Surrogate-model predictions:

We ran an ML model of the study of a defect (r²SCAN+rVV10, against HSE06's band edges) on a vanadium substitutional on Mg in I8 Mg3 Ru1 (P2/m) (remark: further charges may be stable) and found that its defect's formation energy in mid-gap, under the growth that favours it is 0.39 eV.
When Al2 Ge1 S1 (I-42d) is calculated with ML-hybrid DFT (HSE06), the predicted band gap is 1.82 eV.
We ran ML-r²SCAN+rVV10 on HfAlSiO$_{x}$ glass (Hf:Al:Si = 48:32:20) (remark: a learned potential made the glass) and found that its density is 6.29 g/cm³.
We ran ML-DFT (r2SCAN) on the (110) surface plane of Cs2 F6 Rb1 Sc1 (Fm-3m) and found that its ionization potential is 7.58 eV.
When VB4Mo2Ir5 (Fm-3m) is calculated with ML-DFT (r2SCAN), the predicted band gap is 0.00 eV.
We ran ML-r²SCAN+rVV10 on Ag1 Cl1 I1 Tl1 (Cm) and found that its mean electron effective mass is 0.50 electron masses.
When the amorphous SiO$_{2}$/HfO$_{2}$ interface modified by an oxide layer of 50 at.% In and 50 at.% P on a cation basis is calculated with ML-DFT (r2SCAN) (remark: a learned potential made the glass; this method failed a lab check; the HfO2 is largely crystalline), the threshold shift is -0.257 V.
When Al20 Ga1 V2 (Fd-3m) is calculated with ML-DFT (PBEsol), the resistivity at 300 K is 52 μΩ cm.
When ZrAlHfO$_{x}$ glass (Zr:Al:Hf = 47:46:7) is calculated with ML-r²SCAN with HSE06's shift (remark: a learned potential made the glass; this method failed a lab check), the predicted Tauc gap is 5.36 eV.
When the (10-11) surface plane of Fr3 La1 O6 Sb2 (P-3m1) is calculated with ML-DFT (PBEsol), the ionization potential is 3.65 eV.
When Ba1 Ni1 O8 Sn1 Tc1 (P-1) (for T = 300 K) is calculated with ML-DFT (r2SCAN), the isotopically pure lattice thermal conductivity is 3.15 W/(m K).
When Pt$_{3}$Sn on 6H-SiC(0001) is calculated with ML-r²SCAN with HSE06 band edges (remark: this method failed a lab check), the electron barrier is 1.56 eV.